According to ML-r2SCAN+rVV10 with HSE06 band edges, a ZrGe2(001) contact to Ba2ZnO3(001) (remark: this method failed a lab check) has a φBn of 1.31 eV.
According to ML-r2SCAN+rVV10 with HSE06 band edges, a TaAs(001) contact to TlSbTe2(01-12) (remark: this method failed a lab check) has a φBn of 0.21 eV.
At the ML-r2SCAN+rVV10 with HSE06 band edges level, a MgAg(110) contact to AgAlTe2(103) (remark: this method failed a lab check) shows a φBn of 1.06 eV.
At the ML-r2SCAN+rVV10 with HSE06 band edges level, a TaB(010) contact to CdTe(100) (remark: this method failed a lab check) shows a φBn of 0.29 eV.
According to ML-r2SCAN+rVV10 with HSE06 band edges, a Cu(100) contact to Bi2O2Te(103) (remark: this method failed a lab check) has a φBn of -0.42 eV.
According to ML-r2SCAN+rVV10 with HSE06 band edges, a TiTe2(0001) contact to ScN(100) (remark: this method failed a lab check) has a φBn of 0.64 eV.
According to ML-r2SCAN+rVV10 with HSE06 band edges, an Al(110) contact to Ba2SnO4(001) (remark: this method failed a lab check) has a φBn of 0.41 eV.
According to ML-r2SCAN+rVV10 with HSE06 band edges, a NbPd3(112) contact to BaBiO3(001) (remark: this method failed a lab check) has a φBn of -0.04 eV.
At the ML-r2SCAN+rVV10 with HSE06 band edges level, an AuSn(0001) contact to SnSe(100) (Pnma) (remark: this method failed a lab check) shows a φBn of 0.34 eV.
According to ML-r2SCAN+rVV10 with HSE06 band edges, a TiO(20-1) contact to hexagonal MoTe2(0001) (remark: this method failed a lab check) has a φBn of 0.26 eV.
At the ML-r2SCAN+rVV10 with HSE06 band edges level, a Ba2Nb5O9(001) contact to CrN(100) (remark: this method failed a lab check) shows a φBn of 0.46 eV.
At the ML-r2SCAN+rVV10 with HSE06 band edges level, an Al(100) contact to CdTe(110) (remark: this method failed a lab check) shows a φBn of 0.19 eV.
At the ML-r2SCAN+rVV10 with HSE06 band edges level, a CoSi(110) contact to Pr2O2Se(0001) (remark: this method failed a lab check; 4f levels left out) shows a φBn of 1.22 eV.
According to ML-r2SCAN+rVV10 with HSE06 band edges, a HfN(100) contact to Cu2S(102) (remark: this method failed a lab check) has a φBn of 0.37 eV.
At the ML-r2SCAN+rVV10 with HSE06 band edges level, a Nb4O5(100) contact to rhombohedral BaTiO3(11-20) (remark: this method failed a lab check) shows a φBn of 0.30 eV.
According to ML-r2SCAN+rVV10 with HSE06 band edges, a Zr(0001) contact to SrS(100) (remark: this method failed a lab check) has a φBn of 0.22 eV.